formula; symmetry; case; method; deepest defect energy level (above the VBM or below the CBM, whichever is closer) [eV]
Sr3PtSi2O9; P-3c1; point defect Na_Sr; ML-r2SCAN, against HSE06's band edges; 0.78
WO3; P21/c; point defect Pd_W; ML-r2SCAN, against HSE06's band edges; 1.36
Lu2WO6; P2/c; point defect Pb_Lu; ML-r2SCAN, against HSE06's band edges; 2.03
TiO2; Pbca; point defect Na_i; ML-r2SCAN, against HSE06's band edges; 0.281
ordered Sn0.5Ge0.5O2; Cmmm; point defect B_Ge; ML-r2SCAN, against HSE06's band edges; 1.04
Ra3Y2O6; I4/mmm; point defect H_i; ML-r2SCAN, against HSE06's band edges; 1.16
LiO; C2/m; interstitial H; ML-r2SCAN+rVV10, against HSE06's band edges; 1.84
SrMg2O3; Immm; interstitial N; ML-r2SCAN, against HSE06's band edges; 2.26
BaYCuSe3; P21/m; point defect Mg_i; ML-r2SCAN, against HSE06's band edges; 0.350
Ge2SeS; Pmc21; P on S's site; ML-r2SCAN+rVV10, against HSE06's band edges; 0.241
ordered Mg0.75Cd0.25Se; P-43m; point defect K_Mg; ML-r2SCAN+rVV10, against HSE06's band edges; 1.16
Al2SnO5; Cmcm; point defect H_i; ML-r2SCAN, against HSE06's band edges; 0.70
AgAuSc2O4; P-6m2; point defect Sb_O; ML-r2SCAN, against HSE06's band edges; 1.03
AlNSBr3; P21/c; interstitial N; ML-r2SCAN, against HSE06's band edges; 1.39
ZnInAl2AsSe4; C2; point defect Ge_Se; ML-r2SCAN+rVV10, against HSE06's band edges; 1.02
Rb3CuSi4; Pmmn; point defect W_Cu; ML-r2SCAN, against HSE06's band edges; 0.59
Ag4CdGe2S7; Cc; point defect H_i; ML-r2SCAN, against HSE06's band edges; 0.417
AlP; P63mc; point defect Ni_Al; ML-r2SCAN, against HSE06's band edges; 0.98
MgZnSe2; Pmn21; Li on Zn's site; ML-r2SCAN+rVV10, against HSE06's band edges; 0.54
Sr4Bi2O; I4mm; point defect Sn_Bi; ML-r2SCAN+rVV10, against HSE06's band edges; 0.391
Tl2CaSe2; R-3m; interstitial H; ML-r2SCAN+rVV10, against HSE06's band edges; 0.304
GaP2O2N3; Pbam; point defect Ni_Ga; ML-r2SCAN, against HSE06's band edges; 1.63
PbMo4Re2Se2S6; P-1; point defect P_S; ML-r2SCAN+rVV10, against HSE06's band edges; 0.245
ZnSe; P63mc; point defect Ge_Se; ML-r2SCAN, against HSE06's band edges; 1.21